At the ML-r²SCAN+rVV10 level, the (101) tetragonal CsMg4As3 surface (P4/mmm) shows a surface energy of 0.54 J/m2. At the ML-r²SCAN level, monoclinic Nb2RuTe4 (C2/m) shows a shear modulus of 47.0 GPa. At the ML-r²SCAN level, the (100) cubic Cu3TaSe4 surface (P-43m) shows an adsorption energy of H by r2SCAN of 0.85 eV. According to ML-r²SCAN, cubic Na3Ca(CO3)2Cl (Fd-3) (at 300 K) has an isotopically pure lattice thermal conductivity of 1.24 W/(m K). According to ML-r²SCAN, amorphous Ti/Al-doped ZrO2 (9 cation % Ti and 8 cation % Al) (remark: a learned potential made the glass) has a static dielectric constant of 23.1. At the ML-r²SCAN level, amorphous As76Y24 oxide (remark: a learned potential made the glass) shows an estimated gap with tail states of 3.52 eV. At the ML-HSE06 + SOC level, GaAs/Al0.0625Ga0.9375As on GaAs0.5625P0.4375(001) (remark: this method failed a lab check) shows a hole barrier from the first layer into the second of 0.04 eV. At the ML-r²SCAN+rVV10 level, amorphous La-Nb-Si-O (cation ratio La:Nb:Si = 74:14:12) (remark: a learned potential made the glass) shows a Young's modulus of 80 GPa. At the ML-r²SCAN+rVV10 level, amorphous Hf-Ti-La-O (cation ratio Hf:Ti:La = 75:19:6) (remark: a learned potential made the glass) shows a Young's modulus of 139 GPa. At the ML-r²SCAN with HSE06 band edges level, Hf_La in triclinic LaHfO2(AsO4) (P-1) (remark: further charges may be stable) shows a transition level above valence band (0/-1) of 4.22 eV. At the ML-r²SCAN level, the (109) tetragonal FeCo2Mg3 surface (P4/mmm) shows a work function of 3.75 eV. At the ML-HSE level, amorphous Al-Si-La-Ti-O (cation ratio Al:Si:La:Ti = 50:36:9:5) (remark: a learned potential made the glass) shows an estimated gap with tail states of 4.86 eV. According to ML-r²SCAN with HSE06 band edges, N_i in monoclinic Ni5Si2N6 (C2/m) (remark: further charges may be stable) has a transition level above valence band (+1/0) of 0.80 eV. According to ML-r²SCAN+rVV10, monoclinic CsKAgCl3 (P21/m) has a hole mass of 5.5 m_e. At the ML-r²SCAN+rVV10 level, the (0001) surface of Sr2NiSi (R3m) shows a surface energy of 0.39 J/m2. At the ML-DD-RSH-CAM level, Se_Sb in cubic ScPdSb (F-43m) (remark: further charges may be stable) shows a transition level above valence band (+1/0) of 0.33 eV.